Estimates, from a fitted model

Table. ML-estimated thermal conductivity κ [W m⁻¹ K⁻¹].
Cd0.91Zn0.09Te: 2.73
RhP0.15As0.85 [P63/mmc]: 9.1
HfLiSb: 13.2
H4SeI4NClO: 0.72
Ge4.008P2.6864Co0.2336: 3.60
Nb12In4S13: 3.18
ScSb2NO5: 2.53
In5P3S3 [Pmm2, No. 25]: 3.77
Gd2.94Ba0.06Fe5O12: 4.32
Tm2NiP2: 6.9
Tb2Zr2O7: 1.95
BiSnSe3: 0.81
Te6As2Pb3: 0.80
Hg0.26Mg0.74Se: 1.74
Na2TaBrO6: 1.22
RbPr3MgH2O7: 1.51